Please note that all values here are machine-learned estimates of the indicated method's results, not actual calculations or measurements. Some random noise has been added.

The complex binding energy (isolated defects minus complex) for neutral pair from neutral constituents for a pair made of an Au atom occupying an Al lattice site and a Zr atom occupying an Al lattice site (Au$_{\mathrm{Al}}$–Zr$_{\mathrm{Al}}$) in corundum (alumina), according to ML-HSE06, is 5.43 eV.
ML-HSE06 predicts the binding energy (positive if they attract) (between neutral defects) for a complex of vanadium at an interstitial site and chromium substituting for germanium in quartz-type germania to be about 4.2 eV.
Note that the ML-HSE06 Eb (positive = bound) for neutral defects for the complex formed by Nb substituting for Y and interstitial Nb (Nb_Y–Nb_i) in C-type yttrium sesquioxide is 1.6 eV.
ML-HSE06 puts the pairing energy (positive = bound) for neutral defects for the Be_Mo-Y_Mo complex in 2H-molybdenum disulfide at 0.52 eV.
For the (Br(O)–Sc(i)) defect complex in quartz (silicon(IV) oxide) (P3_221), ML-HSE06 gives the complex binding energy for neutral defects (isolated defects minus complex) as -1.1 eV.
For the binding energy of the complex (neutral pair from neutral constituents, positive if bound) of the vacancy-Sc pair (V_O–Sc_i) in C-type Sc2O3, ML-HSE06 yields 0.81 eV.
For the E_bind (neutral pair from neutral constituents, positive means attraction) of Sc on Mg's site next to interstitial Au in MgO (Fm-3m), ML-HSE06 yields 3.71 eV.
The short answer is that the ML-HSE06 E_bind (neutral pair from neutral constituents, > 0 is attractive) for a defect pair of a vacant Sb site and interstitial Li in zinc-blende GaSb is 0.72 eV.
At the ML-HSE06 level, the E_b (> 0 is attractive) for neutral pair from neutral constituents for interstitial Sc next to interstitial W in tetragonal SrTiO3 (I4/mcm) is 0.7 eV.
With ML-HSE06, the E_bind (energy cost of separating the pair) for neutral pair from neutral constituents for a Zn-site vacancy adjacent to a Re-for-Zn substitution (V(Zn)–Re(Zn)) in zinc-blende ZnTe is about 2.2 eV.
Result for Mn on N's site next to Pd on Si's site in Si2N2O (Cmc21), ML-HSE06 level, E_bind (positive = bound) for neutral pair from neutral constituents: 4.23 eV.
For the pairing energy (neutral defects, energy released on pairing) of La on Ga's site next to interstitial H in zinc-blende GaAs (F-43m), ML-HSE06 yields 1.9 eV.
ML-HSE06 predicts the E_bind for neutral pair from neutral constituents (isolated defects minus complex) for the complex formed by a Pd interstitial and a S interstitial (Pd_i–S_i) in cubic ZnS to be about 2.2 eV.
We consider the nearest-neighbour configuration of an added vanadium atom on top of the layer and one Ge atom in place of a host Te atom in 1L-MoTe2 (remark: all defects neutral), for which the ML-HSE06 binding energy is 1.39 eV.
Question: For a vacancy of N next to Hf on Ga's site in wurtzite GaN (P63mc), what is the E_bind for neutral defects (positive if bound) in ML-HSE06? Answer: 1.3 eV.
ML-HSE06 binding energy of the complex (neutral pair from neutral constituents, positive = bound) for a complex of Zn on the Si site and Ta on the Si site in tetragonal hafnium(IV) silicate (I41/amd, #141): 5.15 eV.
For a system consisting of a Fe_Zr-Bi_O pair in baddeleyite (ZrO2), the ML-HSE06 association energy for neutral pair from neutral constituents (positive = bound) is about 3.3 eV.
